This document contains no calculations or measurements, only machine-learned estimates of what each named method would give. Some random noise has been added.

For the C-Zn pair (C_Si–Znᵢ) in zinc-blende SiGe (ordered mixed crystal), ML-HSE06 gives the binding energy (positive if they attract) (between neutral defects) as 0.61 eV.
For a vacancy of Ca next to S on F's site in CaF2 (Fm-3m), the E$_{bind}$ (positive if bound) for neutral pair from neutral constituents at the ML-HSE06 level of theory is 3.9 eV.
The ML-HSE06 data give the incremental interstitial binding energy for the Li_i defect bound to a vacancy whose nearest neighbours include one Sn in Si-I (remark: all defects neutral) as 1.69 eV.
At the ML-HSE06 level, the association energy for neutral defects (positive means attraction) for a sodium atom occupying a boron lattice site next to zinc in an interstitial position in cubic boron monoarsenide (F-43m) is about 4.63 eV.
Based on ML-HSE06, the pair binding energy (energy cost of separating the pair) for neutral pair from neutral constituents for As on O's site next to interstitial Cu in theta-Al2O3 (C2/m) is estimated at 3.3 eV.
Entry for a chromium interstitial defect adjacent to a platinum interstitial defect in zinc-blende SiGe (ordered alloy structure): ML-HSE06 complex binding energy for neutral defects (isolated defects minus complex) = 1.10 eV.
The short answer is that the ML-r2SCAN dopant segregation energy (best interface site relative to the semiconductor interior, negative if the interface is preferred) for P at a site normally held by Si at the boundary between Si(100) and a film of SnO₂ (remark: an idealized interface; a learned potential made the glass) is -0.87 eV.
For a system consisting of In(101) bonded to Ta-ended aluminium diboride-structured TaB₂(0001) with N at an areal density of 13.5 nm^-2 in between (remark: not checked against measurements), the ML-r2SCAN work of adhesion (energy per area to part the interface into relaxed surfaces, leaving the impurity where the energy is lower) is about 0.8 J/m2.
This section concerns an extra Ni atom between lattice sites added to the S3V complex in α-germanium, whose incremental binding energy (separate cluster and interstitial minus the combined complex, all neutral) in ML-HSE06 is 1.73 eV.
ML-r2SCAN | an interface between Li (bcc) and Ge(111) containing substitutional Sb (remark: an idealized interface) | bulk-to-interface segregation energy | -1.8 eV
Evaluating the binding energy (positive if they attract) (between neutral defects) for Bi on Se's site next to S on Se's site in 2H-WSe2 (P63/mmc) with ML-HSE06 gives -0.1 eV.
For the binding energy for neutral defects (isolated defects minus complex) of the (Fe_i + O_Si) complex in diamond cubic silicon, ML-HSE06 yields 2.07 eV.
Density functional theory with ML-HSE06 puts the binding energy of the complex (positive means attraction) for neutral pair from neutral constituents for the scandium–tantalum complex (Sc_i–Ta_Zr) in monoclinic HfZrO4 (hafnium zirconate) (Pc, compositionally ordered alloy) at -0.26 eV.
Entry for an O vacancy defect adjacent to an interstitial Pt atom in hafnium silicate (HfSiO4) (I41/amd): ML-HSE06 Eb (neutral pair from neutral constituents, energy cost of separating the pair) = 5.1 eV.
We report the ML-HSE06 association energy (neutral pair from neutral constituents, isolated defects minus complex) for Ni on W's site next to interstitial Cr in 2H-WS2 (P63/mmc) as 4.5 eV.
System: a substitutional P atom at the Si(110) face beneath a layer of Pt (remark: an idealized interface); functional: ML-r2SCAN; interface segregation energy: about -0.9 eV.
This section concerns the B_i defect sitting between the NiGa film and the Si(111) surface (remark: an idealized interface), whose dopant segregation energy (best interface site relative to the semiconductor interior, negative if the interface is preferred) in ML-r2SCAN is about -3.3 eV.
